Formula  Space group  Case  Functional  Result
La2CaP2  P4/mbm  -  ML-r2SCAN  interband ε2 (0.75 eV) 15.2
Ni3B8Sb2Pt3S2  P3, trigonal  -  ML-r2SCAN  cohesive energy 5.40 eV/atom
Pt3Si2  Cmcm, orthorhombic  -  ML-r2SCAN  resistivity times mean free path along best axis 9.3 ×10⁻¹⁶ Ω m²
Mg4GePtF16  C2/m  at 300 K  ML-r2SCAN  isochoric heat capacity 2.80 MJ/(m³ K)
Li2Y9Ge3PPt39  Cm, monoclinic  -  ML-r2SCAN  reflectance (650 nm) 57.1 %
YAlSe3  P2_1/c, monoclinic  -  ML-r2SCAN shifted to the HSE06 gap  onset of direct absorption at 10 per μm 3.38 eV
Tb2Ni2As  Immm  -  ML-r2SCAN  interband ε2 (3 eV) 11.7
Mn3Ni20Ge6  I4/mmm, tetragonal  -  ML-r2SCAN  vibrational free energy (50 K) 35.7 meV/atom